Values estimated by a neural network (not first-principles results).

ML-r2SCAN+rVV10 run on amorphous hafnium lanthanum lead oxide (Hf0.45La0.42Pb0.13O1.66) (remark: a learned potential made the glass) finished: average bond length d_avg = 2.312 Å
ML-HSE06 run on Rb2KRuF6 (space group Pmma) finished: RI = 1.469
ML-r2SCAN with HSE06 band edges run on YAlN2 (space group Pna2_1, orthorhombic), interstitial Cu atom (Cu_i), in the growth that favours it most (remark: further charges may be stable) finished: defect formation energy ΔH_D,q (q = +2, E_F = E_V) = -0.45 eV
ML-r2SCAN run on Cu4SiSn2GeAs8 (space group Cmc2_1, orthorhombic) finished: imaginary part of the relative permittivity at 633 nm = 7.8